Surrogate-model predictions for known or invented materials (not simulated directly).

ML-r²SCAN run on Ge3TiO8 (space group P3221) finished: mean linear CTE at room temperature = 9 10⁻⁶/K
ML-r²SCAN run on Pr3AlO6 (space group P3) finished: mean linear CTE at room temperature = 8 10⁻⁶/K
ML-r2SCAN, quasi-harmonic to first order run on SrMnO2 (space group Pnma) finished: direction-averaged linear expansion coefficient αL(300 K) computed with the r2SCAN functional = 12 10⁻⁶/K
ML-r2SCAN, quasi-harmonic to first order run on Ni4Rh5 (space group I4/mmm) finished: direction-averaged linear expansion coefficient αL(300 K) computed with the r2SCAN functional = 10 10⁻⁶/K
ML-r2SCAN, quasi-harmonic to first order run on Ca6SiTe4 (space group C2/m) finished: direction-averaged linear expansion coefficient αL(300 K) computed with the r2SCAN functional = 15 10⁻⁶/K
ML-r2SCAN, quasi-harmonic to first order run on Sm4MgZn6Al6 (space group P-1) finished: direction-averaged linear expansion coefficient αL(300 K) computed with the r2SCAN functional = 14 10⁻⁶/K
ML-r²SCAN run on Zr3WN6 (space group P21/m) finished: mean linear CTE at room temperature = 7 10⁻⁶/K
ML-r2SCAN, quasi-harmonic to first order run on Sc6NS4 (space group Cmcm) finished: direction-averaged linear expansion coefficient αL(300 K) computed with the r2SCAN functional = 11 10⁻⁶/K
ML-r2SCAN, quasi-harmonic to first order run on MnCuZn4 (space group P4/mmm) finished: direction-averaged linear expansion coefficient αL(300 K) computed with the r2SCAN functional = 20 10⁻⁶/K
ML-r2SCAN, quasi-harmonic to first order run on Ti2In (space group P-62m) finished: direction-averaged linear expansion coefficient αL(300 K) computed with the r2SCAN functional = 10 10⁻⁶/K
ML-r²SCAN run on Cr3Al2Ge4 (space group I4/mmm) finished: mean linear CTE at room temperature = 16 10⁻⁶/K
ML-r²SCAN run on Li3Ti2B4 (space group P-62m) finished: mean linear CTE at room temperature = 15 10⁻⁶/K
ML-r2SCAN, quasi-harmonic to first order run on YIn4N4 (space group I4/m) finished: direction-averaged linear expansion coefficient αL(300 K) computed with the r2SCAN functional = 10 10⁻⁶/K
ML-r²SCAN run on Zr6PtSn (space group Pm-3) finished: mean linear CTE at room temperature = 8 10⁻⁶/K
ML-r2SCAN, quasi-harmonic to first order run on LaFe2S2 (space group I4/mmm) finished: direction-averaged linear expansion coefficient αL(300 K) computed with the r2SCAN functional = 14 10⁻⁶/K
ML-r²SCAN run on Nb3Ni (space group Pbam) finished: mean linear CTE at room temperature = 7 10⁻⁶/K